Estimated by a model fitted to DFT

According to ML-estimated r2SCAN+rVV10, the TiAlN2 (001) [rock salt (100)]/Au (110) interface has an interfacial work of separation of 2.15 J m⁻². At the ML-estimated r2SCAN+rVV10 level, Pnma CaSnO3(100) on P4/nmm WO3(001) shows an interfacial work of separation of 1.07 J m⁻². At the ML-estimated r2SCAN+rVV10 level, the MoB (001)/Cd (0001) interface shows an interfacial work of separation of 1.73 J m⁻². At the ML-estimated r2SCAN+rVV10 level, Y (0001) bonded to NaF (001) (remark: this method failed a lab check: a work of adhesion's change between two substrates) shows an interfacial work of separation of 0.56 J m⁻². According to ML-estimated r2SCAN+rVV10, the Mg (0001)/BiAlO3 (11-20) interface (remark: this method failed a lab check: work of separation) has an interfacial work of separation of 2.36 J m⁻². At the ML-estimated r2SCAN+rVV10 level, the PtGe (101)/Zr2Si (211) interface shows an interfacial work of separation of 3.24 J m⁻². According to ML-estimated r2SCAN+rVV10, the Ni2In3 (0001)/rhombohedral InSe (0001) interface (remark: this method failed a lab check: work of separation) has an interfacial work of separation of 0.38 J m⁻². According to ML-estimated r2SCAN+rVV10, Fm-3m Cu(111) on Pm-3m LaPb3(111) has an interfacial work of separation of 2.04 J m⁻². At the ML-estimated r2SCAN+rVV10 level, the Hf2Te (100)/Ti3Se4 (10-10) interface shows an interfacial work of separation of 1.79 J m⁻². According to ML-estimated r2SCAN+rVV10, the Li (111)/Er2O2Se (0001) interface (remark: this method failed a lab check: work of separation) has an interfacial work of separation of 1.32 J m⁻². At the ML-estimated r2SCAN+rVV10 level, I-42d CuGaSe2(110) on Pnma Bi2S3(100) shows an interfacial work of separation of 0.39 J m⁻². According to ML-estimated r2SCAN+rVV10, the Ga (001)/YSi (010) interface has an interfacial work of separation of 2.06 J m⁻². At the ML-estimated r2SCAN+rVV10 level, the MoC (10-10)/YB6 (110) interface shows an interfacial work of separation of 4.45 J m⁻². According to ML-estimated r2SCAN+rVV10, P-3m1 Ta2C(0001) on I4/mcm V5Si3(110) has an interfacial work of separation of 4.93 J m⁻². At the ML-estimated r2SCAN+rVV10 level, the ZrRh3 (110)/MgGeP2 (110) interface (remark: this method failed a lab check: work of separation) shows an interfacial work of separation of 3.68 J m⁻². According to ML-estimated r2SCAN+rVV10, the LiI (100)/SrSnO3 (010) interface has an interfacial work of separation of 1.27 J m⁻².